Surrogate-model predictions for possibly hypothetical materials (not calculations)

ML-r2SCAN+rVV10 with HSE06 band edges run on Li(110) bonded to YAlO3(100) (orthorhombic perovskite structure) finished: electron barrier = 2.16 eV
ML-r²SCAN run on CuBa2As2O8 (space group P-1, #2) finished: formation energy = -2.06 eV per atom